ML-r2SCAN+U shifted to the HSE06 gap gives monoclinic Zn₂AlMoO₆ in P2₁/m an estimated energy difference ΔE (absorption onset minus band gap) of 0.293 eV.